Machine-learning estimates, not calculations

ML-r²SCAN+rVV10 gives P63/mmc Mg(10-11) on Fm-3m ErSb(100) an interfacial work of separation of 1.16 J m⁻².
ML-r²SCAN+rVV10 gives P63/mmc VP(10-10) on P-3m1 MgCl2(0001) (remark: this method failed a lab check: work of separation) an interfacial work of separation of 0.2 J m⁻².
ML-r²SCAN+rVV10 predicts that the V2C (111) (ζ-Fe2N type)–AgMg (110) interface (remark: this method has passed no lab check, and failed one on pairs that react) has an interfacial work of separation of 2.35 J m⁻².
ML-r²SCAN+rVV10 gives the Nb5Si3 (101) [I4/mcm]/ZrTe (10-11) [P-6m2] interface an interfacial work of separation of 3.4 J m⁻².
ML-r²SCAN+rVV10 predicts that Pm-3m YB6(110) on Imma MgB7(010) (remark: this method failed a lab check: work of separation) has an interfacial work of separation of 3.04 J m⁻².
ML-r²SCAN+rVV10 predicts that the SrSn (001) [Cmcm]/BaZnOS (010) [Cmcm] interface (remark: this method failed a lab check: work of separation) has an interfacial work of separation of 0.75 J m⁻².
ML-r²SCAN+rVV10 predicts that the LaCd (100) [Pm-3m]/SrN2O6 (100) [Pa-3] interface (remark: this method failed a lab check: work of separation) has an interfacial work of separation of 5.92 J m⁻².
ML-r²SCAN+rVV10 predicts that the CoSi (100) [P213]/KH (100) [Fm-3m] interface (remark: this method failed a lab check: work of separation) has an interfacial work of separation of 0.76 J m⁻².
ML-r²SCAN+rVV10 predicts that P63/mmc Ta4AlC3(0001) on P63mc CuI(10-10) (remark: this method failed a lab check: work of separation) has an interfacial work of separation of 1.49 J m⁻².